Q: What does ML-r²SCAN give for Al2Ga2ZnCa (P-3m1, No. 164)?
A: The ω_p,min is 5.0 eV.

Q: What does ML-r²SCAN give for PtRhOsNb (Pmmm, No. 47)?
A: The ω_p,min is 5.1 eV.

Q: What does ML-r2SCAN+rVV10 give for SbAsTe4 (Cmc21, No. 36)?
A: The ω_p,min is 0.8 eV.

Q: What does ML-r²SCAN give for Ca2Pd2Zn3 (C2/m)?
A: The ω_p,min is 4.1 eV.

Task: estimate the ML-r2SCAN+rVV10 result for Bi18Sn3In3Tm2 (P3m1, No. 156).
Answer: ω_p,min 2.3 eV

Q: What does ML-r²SCAN give for ZnCuEr (P-62m, No. 189)?
A: The ω_p,min is 3.9 eV.

Q: What does ML-r²SCAN give for Ga9Ag2La3 (Immm, No. 71)?
A: The ω_p,min is 2.9 eV.

Task: estimate the ML-r²SCAN result for Nb4W2Ga3C3 (C2/c).
Answer: ω_p,min 2.4 eV

Task: estimate the ML-r²SCAN result for Au8Sn2Al (C2/m).
Answer: ω_p,min 5.1 eV

Q: What does ML-r²SCAN give for CoMn5 (C2/m, No. 12)?
A: The ω_p,min is 2.3 eV.

Q: What does ML-r²SCAN give for Zn2Zr2Hf (P4/mbm, No. 127)?
A: The ω_p,min is 2.6 eV.

Q: What does ML-r²SCAN give for Pd4AgS8 (C2/m, No. 12)?
A: The ω_p,min is 1.3 eV.

Task: estimate the ML-r²SCAN result for Sb2NiBS4 (I-4).
Answer: ω_p,min 0.8 eV

Q: What does ML-r²SCAN give for PdTaGe (Pnma, No. 62)?
A: The ω_p,min is 2.6 eV.

Q: What does ML-r²SCAN give for RhY4SeS2 (P2/m, No. 10)?
A: The ω_p,min is 2.6 eV.

Task: estimate the ML-r²SCAN result for LaYPd2 (Amm2).
Answer: ω_p,min 3.5 eV

Q: What does ML-r²SCAN give for GaPd2Mg4 (P4/mmm, No. 123)?
A: The ω_p,min is 5.8 eV.

Q: What does ML-r²SCAN give for Rh10Pd5Ni5Co4 (Cmc21, No. 36)?
A: The ω_p,min is 3.2 eV.

Q: What does ML-r²SCAN give for Sc3Ni7B2 (R-3m)?
A: The ω_p,min is 2.7 eV.

Q: What does ML-r²SCAN give for InNiNd (Pnma, No. 62)?
A: The ω_p,min is 2.4 eV.

Q: What does ML-r²SCAN give for Ga3PtRh2Ti3 (P-62m, No. 189)?
A: The ω_p,min is 1.0 eV.

Q: What does ML-r²SCAN give for Sc3Zn2Pt4 (C2/m)?
A: The ω_p,min is 3.2 eV.

Q: What does ML-r²SCAN give for Ca8IrCu2 (C2/m)?
A: The ω_p,min is 2.3 eV.

Task: estimate the ML-r²SCAN result for CoAc2Ca (R3m, No. 160).
Answer: ω_p,min 2.6 eV